Rough figures, taken from calculations and perturbed at random

| Compound | Space group | System | Functional | Binding energy (positive if they attract) (Al_Zr(-1) + v_O(-2) → Al_Zr–v_O(-3)) [eV] |
|---|---|---|---|---|
| HfZrO4 | Pc | Al on Zr's site next to a vacancy of O, an ordered alloy | approximate hybrid DFT (HSE06) | -0.48 |